Predictions of a model fitted to DFT for known or invented materials.

Task: estimate the ML-r²SCAN result for amorphous In51Sn31Ga11Si7 oxide (remark: a learned potential made the glass).
Answer: total dielectric constant (electronic + ionic) 14